* Cs2ZnSe2 (P1): ML-r2SCAN and r2SCAN+rVV10 static dielectric constant ε_0 7.8
* Mg2TiO4 (P1, triclinic), at 300 kelvin: ML-r2SCAN lattice thermal conductivity κ_pure of isotopically pure material 7.7 W m-1 K-1
* K14Cd21In3Sn7P29 (Cmcm, orthorhombic): ML-HSE06+D3 estimated energy band gap 0.99 eV
* NaNdInSb3O11 (C2): ML-HSE06 ε_∞ 3.58